| formula | symmetry | theory | modulus of rigidity [GPa] |
|---|---|---|---|
| ThHf6SnO16 | P-42m, no. 111 | ML-r2SCAN | 51 |
| Pd10Co10GaGe9 | P-4 | ML-r2SCAN | 47 |
| La6Gd2O11 | P6_3mc, no. 186 | ML-r2SCAN | 40 |
| Cr7P4 | P-6m2, no. 187 | ML-r2SCAN | 80 |
| Hf5Al5Ni2Ir3Os5 | F-43m, no. 216 | ML-r2SCAN | 107 |
| Ca4Sb2PdRh | P-1 | ML-r2SCAN | 23 |
| Cu3MoO4 | P-1, no. 2 | ML-r2SCAN+U | 30 |
| SrCa2F6 | P-6, no. 174 | ML-r2SCAN+rVV10 | 44 |
| Ba3Tb2Dy2O9 | R3, no. 146 | ML-r2SCAN | 57 |
| TaWSi2 | R-3m, no. 166 | ML-r2SCAN | 104 |
| LaZr5Mg3 | P6_3/mcm, no. 193 | ML-r2SCAN | 35 |
| Zr2GeAl3 | Cmmm, no. 65 | ML-r2SCAN | 77 |